ML-r2SCAN+rVV10 with HSE06 band edges predicts that a CuZn(110)/olivine-structured Mg₂SiO₄(100) stack has a Schottky barrier to the conduction band of 3.43 eV.

ML-r2SCAN+rVV10 with HSE06 band edges predicts that Cu(001) on SiO2(100) (rutile structure) has a Schottky barrier to the conduction band of 2.26 eV.

ML-r2SCAN+rVV10 with HSE06 band edges gives Ir(001) on Nb2O5(100) (B-type pentoxide structure) a Schottky barrier to the conduction band of 0.94 eV.

ML-r2SCAN+rVV10 with HSE06 band edges predicts that a Pb(111)/matlockite-structured LaOCl(001) stack has a Schottky barrier to the conduction band of 1.47 eV.

ML-r2SCAN+rVV10 with HSE06 band edges gives an Ir(001)/Hf-terminated orthorhombic perovskite-structured SrHfO₃(101) stack a Schottky barrier to the conduction band of 3.14 eV.

ML-r2SCAN+rVV10 with HSE06 band edges gives a Pb(001)/C(110) (diamond type) stack a Schottky barrier to the conduction band of 4.09 eV.

ML-r2SCAN+rVV10 with HSE06 band edges gives a Cd(0001)/orthorhombic perovskite-structured LaScO₃(010) stack a Schottky barrier to the conduction band of 2.56 eV.

ML-r2SCAN+rVV10 with HSE06 band edges gives Au(001) on Y2Si2O7(110) (thortveitite structure) a Schottky barrier to the conduction band of 3.23 eV.

ML-r2SCAN+rVV10 with HSE06 band edges gives a V(110)/A-type sesquioxide-structured La₂O₃(0001) stack a Schottky barrier to the conduction band of 0.91 eV.

ML-r2SCAN+rVV10 with HSE06 band edges predicts that Ba(110) on ZnWO4(010) (wolframite structure) has a Schottky barrier to the conduction band of 0.30 eV.

ML-r2SCAN+rVV10 with HSE06 band edges gives Tl(0001) on CuAlO2(01−12) (delafossite structure) a Schottky barrier to the conduction band of 1.22 eV.

ML-r2SCAN+rVV10 with HSE06 band edges predicts that a Ta(110)/β-NaFeO2-structured LiGaO₂(010) stack has a Schottky barrier to the conduction band of 0.88 eV.